| crystal | functional | remark | per-atom formation energy [eV atom⁻¹] |
|---|---|---|---|
| amorphous Hf0.84Si0.09Bi0.07O1.965 | ML-r2SCAN+rVV10 | a learned potential made the glass | -3.53 |
| amorphous Sn0.79Al0.12P0.09O1.985 | ML-r2SCAN+rVV10 | a learned potential made the glass | -1.94 |